README: all listed values are machine-learned estimates of what the stated method would give and should not be cited as calculations or measurements. Some random noise has been added.

The segregation energy (energy change on moving the dopant from inside the semiconductor to its most stable interface site) that ML-r2SCAN assigns to amorphous Lu0.8Ti0.2O1.6 on Si(001) with substitutional C at the interface (remark: an idealized interface; a learned potential made the glass) is -1.2 eV.
For reference, the ML-r2SCAN interfacial dopant segregation energy for an extra Cu atom between lattice sites at the plane of contact between TiSe and Si(001) (remark: an idealized interface) is -1.2 eV.
For reference, the ML-r2SCAN minimum segregation energy (interface minus semiconductor interior, at the most favourable site) for Zr at an interstitial site at an interface site in the Ta3Sn (relaxed from COD 4123983)/Si(110) stack (remark: an idealized interface) is -2.8 eV.
Within the ML-r2SCAN approximation, the dopant segregation energy (best interface site relative to the semiconductor interior, negative if the interface is preferred) for an extra Co atom between lattice sites at an interface site in the Pd2Ga/Si(110) stack (remark: an idealized interface) takes the value about -1.61 eV.
For Na at an interstitial site located at the SiGe(110)/Mo boundary (remark: an idealized interface), the dopant segregation energy expected from ML-r2SCAN is about -2.0 eV.
If ML-r2SCAN is used for a single Bi atom replacing Si at the interface that SiGe(001) forms with amorphous ScTaO4 (remark: an idealized interface; a learned potential made the glass), the resulting interfacial dopant segregation energy is -1.61 eV.
